Rough figures, taken from calculations and perturbed at random.

The value we adopt for the approximate HSE binding energy of the complex (positive means attraction) for neutral defects of the O_i–H_i center in hexagonal lanthanum(III) oxide is 3.14 eV.
We report the approximate HSE binding energy of the complex (positive means attraction) for neutral defects for the Mg_Ti–Al_Ti center in rutile titanium(IV) oxide (remark: sensitive to the host's soft mode) as about 0.78 eV.
Within approximate r²SCAN, the E(solute at interface) − E(solute in bulk Al0.25Ga0.75As) for F_i at the Al0.25Ga0.75As/GaAs(001) heterointerface (0.78×10¹⁴ per cm²) comes to about 0.05 eV.
The entry for In_Si at the a-Ti0.50(Si,Ge)0.50/Si0.5Ge0.5 contact (sample 10, plane 2, site 3, neighbors: 1 Ti, 1 Ge, 3 Si) records the approximate r2SCAN (Ansatz, unrelaxed, spin orbit: False) electron barrier height shift as about 0.14 eV.
The conduction band offset of GaGeTe with respect to PbI2 that approximate r2SCAN+rVV10 with HSE06 band edges assigns to a vertical gallium germanium telluride/lead iodide heterostructure of monolayers is 0.81 eV.
For a system consisting of phosphorus incorporated interstitially in an amorphous Ti0.50Si0.50 film contacting Si (site 3 of sample 22, with 1 titanium and 6 silicon neighbors), the approximate r2SCAN (VASP, relaxed) electron barrier height shift is -0.3 eV.
Within the approximate r²SCAN approximation, the upper bound on the 3D migration barrier for Cu migration by the interstitial mechanism in TiO2 (P42/mnm, rutile, charge +2, unpaired electrons: 1) takes the value about 1.58 eV.
Note that the approximate HSE06+SOC electron barrier height shift for P for Si in the film (site 3, with 5 Ti and 2 Ge as neighbours) at a contact of amorphous Ti0.62(Si,Ge)0.38 on Si0.5Ge0.5, sample 1 is about 0.0 eV.
The entry for the Cu_i–C_Si center in α-quartz silicon(IV) oxide (remark: C_Si–Cu_i(-3) can rearrange into a lower defect; the host may rearrange around C_Si–Cu_i(-3); some electrons of C_Si–Cu_i(-3) may be the host's own; C_Si–Cu_i(-3) may not be converged; C_Si–Cu_i can rearrange into a lower defect; some electrons of C_Si(-2) may be the host's own; the host may rearrange around C_Si(-2); the host may rearrange around Cu_i(-1)) records the approximate HSE binding energy of the complex (positive means attraction) for n-type limit, EF = Ec as 1.88 eV.
For the upper bound on the 3D migration barrier of P diffusing interstitially in ordered crystalline indium gallium zinc oxide (+5 charge state) (remark: In r2SCAN a form with the displaced host atom further from the guest, or the host further rearranged, lies up to 0.3 eV below the lowest compact form), approximate r²SCAN yields about 4.8 eV.
According to approximate HSE, the 3D migration barrier for Si migration by the interstitial mechanism in GaP (F-43m, zinc-blende, charge 0) equals 1.3 eV.
When cubic indium antimonide (110) on orthorhombic yttrium fluoride (111) is treated with approximate r2SCAN+rVV10 with HSE06 band edges, the conduction band offset of InSb with respect to YF3 is about -4.76 eV.
